Machine-learning estimates for known or invented materials:

Task: estimate the ML-r2SCAN+rVV10 result for Al1 Sr1 in Pm-3m.
Answer: shear modulus 24.3 GPa